Neural-network predictions for known or invented materials (not calculations):

When NaMgAlF6 (space group P321) is calculated with ML-DFT-r2SCAN, the hole mass (along c) is 26.1 m_e.